Neural-network predictions for real and hypothetical materials (not simulated directly).

Formula & Space group & Case & Functional & Result \\
\hline
rhombohedral CaSnF6 & R-3 & 300 K & ML-r2SCAN meta-GGA & lattice contribution to the thermal conductivity 1.39 W/m·K \\
LiYCdSe3 & Cmcm & - & ML-r2SCAN+rVV10 shifted to the HSE06 gap & static refractive index n(0) 2.45 \\
orthorhombic Y3Ag24PdPt2 & Pma2 & - & ML-r2SCAN meta-GGA & figure of merit ρλ along the optimal transport axis 14.0 ×10⁻¹⁶ Ω m² \\
Fe4Ni3Pd2O13 & Cc & - & ML-r2SCAN+U & ΘD 529 K \\
rhombohedral LaPt3 & R-3m & - & ML-r2SCAN meta-GGA & 650 nm reflectance 59.6 % \\
orthorhombic Ca2Ag2Rh3B4 & Fmmm & - & ML-r2SCAN meta-GGA & width of the energy range where the principal components of Re ε differ in sign 0.000 eV \\
In2GeO2 & P63/m & - & ML-r2SCAN meta-GGA & E_form (SOC) -1.11 eV per atom \\
Rb2K2TeO5 & P42/mnm & - & ML-r2SCAN meta-GGA & hole eff. mass (c direction) 11.2 m0 \\